Machine-learning estimates, not calculations

At the ML-estimated r2SCAN+rVV10 level, zinc(0001)/tungsten trioxide (001) (remark: this method failed a lab check: a work of adhesion's change between two substrates) shows an interfacial work of separation of 0.59 J/m².